ML estimates for possibly hypothetical materials

crystal & symmetry & method & interband ε2 (5 eV) \\
\hline
TiCo4Zn8 & #139 & ML-r²SCAN & 7.8 \\
Ca6In2O & Fm-3m & ML-r²SCAN & 4.2 \\
MgZrPt3 & #11 & ML-r²SCAN & 10 \\
Mn2VIr & #123 & ML-r²SCAN & 10 \\
Y5NiTl4 & #123 & ML-r²SCAN & 6.6 \\
Co3HfV2N6 & C2/m & ML-r²SCAN & 7.9 \\
Al4TaNi5Si5 & #160 & ML-r²SCAN & 12 \\
Sc2Cu2Al3 & Cmcm & ML-r²SCAN & 10 \\
Ba2CaZn2 & #71 & ML-r²SCAN & 3.0 \\
La3Mn6Be6C5 & #148 & ML-r²SCAN & 8.4 \\
Hf7MnRu2W5 & #25 & ML-r²SCAN & 14 \\
Zr4Pt2Mn3 & #164 & ML-r²SCAN & 10 \\
V6IrSn & #200 & ML-r²SCAN & 10 \\
ZnRe5 & #51 & ML-r²SCAN & 17 \\
Ca3NiC4 & #12 & ML-r²SCAN & 3.8 \\
Mg15In10Cu2Ir10Au3 & Pmmm & ML-r²SCAN & 6.9 \\
LaSc5Sn4 & #123 & ML-r²SCAN & 9 \\
NbGaPd & #63 & ML-r²SCAN & 10 \\
Ca3MgAu6Mn4 & #44 & ML-r²SCAN & 5.2 \\
LaY3Al2 & Pmc21 & ML-r²SCAN & 5.5 \\
Ba2CaGeO & #123 & ML-r2SCAN+rVV10 & 4.7 \\
Ta2WC2 & Pnma & ML-r²SCAN & 12 \\
SrGe5As2Pd3 & #69 & ML-r²SCAN & 7.9 \\
PdYON & #129 & ML-r²SCAN & 4.5 \\